Surrogate-model predictions

P63/mcm Zr5Si3(10-11) on I41md NbP(101) by ML-estimated r2SCAN+rVV10 → ideal work of separation (W_sep) 3.6 J/m2
P-6m2 MoP(0001)/Pm-3m Ca3SnO(110) by ML-estimated r2SCAN+rVV10 (remark: this method failed a lab check: work of separation) → ideal work of separation (W_sep) 1.73 J/m2
Pm-3m HoRh(110)/P6/mmm SrPd5(11-21) by ML-estimated r2SCAN+rVV10 → ideal work of separation (W_sep) 3.05 J/m2
R-3m MgAl2Se4(0001)/R-3m RbDyO2(10-14) by ML-estimated r2SCAN+rVV10 → ideal work of separation (W_sep) 0.32 J/m2
Pm-3m SmRh(110)/C2/m In2Ge2O7(010) by ML-estimated r2SCAN+rVV10 (remark: this method failed a lab check: work of separation) → ideal work of separation (W_sep) 2.85 J/m2
Cmcm ZrSi(010) on P63/mmc Er(10-10) by ML-estimated r2SCAN+rVV10 → ideal work of separation (W_sep) 2.9 J/m2
Im-3m W(100)/Pm-3m BaMoO3(100) by ML-estimated r2SCAN+rVV10 → ideal work of separation (W_sep) 3.63 J/m2
I4/mmm MoSi2(001)/I-42d MgGeP2(110) by ML-estimated r2SCAN+rVV10 (remark: this method failed a lab check: work of separation) → ideal work of separation (W_sep) 1.65 J/m2
Pbcn Mo2C(101)/P42/mnm Ti2N(110) by ML-estimated r2SCAN+rVV10 → ideal work of separation (W_sep) 6.05 J/m2
I4/mcm Fe2B(001)/P-1 Ca2V2O7(101) by ML-estimated r2SCAN+rVV10 (remark: this method failed a lab check: work of separation) → ideal work of separation (W_sep) 1 J/m2
Fm-3m Mg2Ge(111)/Pnma BaSi2O5(100) by ML-estimated r2SCAN+rVV10 → ideal work of separation (W_sep) 0.65 J/m2
Pm-3m MgPd(110)/R-3m CuRhO2(01-12) by ML-estimated r2SCAN+rVV10 (remark: this method failed a lab check: work of separation) → ideal work of separation (W_sep) 2.27 J/m2
C2/m Pt3Si(11-1)/Fm-3m Pb(111) by ML-estimated r2SCAN+rVV10 → ideal work of separation (W_sep) 2.17 J/m2
P-6m2 NbN(10-10) on Fm-3m YH2(110) by ML-estimated r2SCAN+rVV10 → ideal work of separation (W_sep) 2.14 J/m2
P3121 GeO2(01-11)/Fm-3m KI(110) by ML-estimated r2SCAN+rVV10 → ideal work of separation (W_sep) 0.55 J/m2
Pm-3n V3Si(110) on P63/mcm Sc5Si3(10-10) by ML-estimated r2SCAN+rVV10 → ideal work of separation (W_sep) 3.78 J/m2
Cmcm HfGe2(001)/Pm-3m RuAl(111) by ML-estimated r2SCAN+rVV10 → ideal work of separation (W_sep) 4.09 J/m2
Pm-3n Nb3Pt(100)/P42/mnm MoO2(001) by ML-estimated r2SCAN+rVV10 → ideal work of separation (W_sep) 3.88 J/m2
I4/mmm HfH2(112) on Pm-3m HoRh(110) by ML-estimated r2SCAN+rVV10 → ideal work of separation (W_sep) 3.17 J/m2
Pnma PtGe(001)/Pnma InSbS3(001) by ML-estimated r2SCAN+rVV10 (remark: this method failed a lab check: work of separation) → ideal work of separation (W_sep) 0.62 J/m2
R-3m PdCoO2(01-12)/Pm-3m SrTl(110) by ML-estimated r2SCAN+rVV10 → ideal work of separation (W_sep) 2 J/m2
Fm-3m Co2MnSi(111)/Pm-3m NiAl(110) by ML-estimated r2SCAN+rVV10 → ideal work of separation (W_sep) 3.35 J/m2
P-6m2 WC(11-20)/P63/mmc Zr(10-10) by ML-estimated r2SCAN+rVV10 → ideal work of separation (W_sep) 5.66 J/m2
Pm-3m LiTl(111) on P-3m1 Ba5Nb4O15(0001) by ML-estimated r2SCAN+rVV10 (remark: this method failed a lab check: work of separation) → ideal work of separation (W_sep) 1.42 J/m2
P21 Te2O5(100)/Fm-3m Li2Te(111) by ML-estimated r2SCAN+rVV10 → ideal work of separation (W_sep) 1.56 J/m2
Fm-3m Pb(100) on Fd-3m TiW(100) [bcc (100)] by ML-estimated r2SCAN+rVV10 → ideal work of separation (W_sep) 2.26 J/m2
I4/m Hf5Te4(110)/Fm-3m ThSe(100) by ML-estimated r2SCAN+rVV10 → ideal work of separation (W_sep) 0.85 J/m2
P63/mmc Zr2InN(0001)/Fm-3m Al(110) by ML-estimated r2SCAN+rVV10 → ideal work of separation (W_sep) 3.44 J/m2
P4/nmm CaHBr(001)/P63/m Si3N4(10-10) by ML-estimated r2SCAN+rVV10 → ideal work of separation (W_sep) 0.31 J/m2
Pm-3m HfRu(100) on P3221 SiO2(01-11) by ML-estimated r2SCAN+rVV10 (remark: this method failed a lab check: work of separation) → ideal work of separation (W_sep) 2.9 J/m2
Fm-3m LaSb(100)/Fm-3m Pb(111) by ML-estimated r2SCAN+rVV10 → ideal work of separation (W_sep) 0.86 J/m2
I-42m Zr3GeO8(001)/R-3m Sr3P2O8(01-12) by ML-estimated r2SCAN+rVV10 → ideal work of separation (W_sep) 0.97 J/m2